These calculated values have been blurred a little, so none is exact

monoclinic HfO2, sulfur at an oxygen site paired with a V_Hf vacancy by approximate HSE06 (remark: S_O–v_Hf(0) can rearrange into a lower defect; S_O–v_Hf can rearrange into a lower defect; the host may rearrange around v_Hf(0)) -> association energy for S_O(0) + v_Hf(0) → S_O–v_Hf(0) 7.33 eV
wurtzite GaN, Li_Ga-Si_Ga pair by approximate HSE06 -> binding energy (positive if they attract) (Li_Ga(-2) + Si_Ga(+1) → Li_Ga–Si_Ga(-1)) 0.9 eV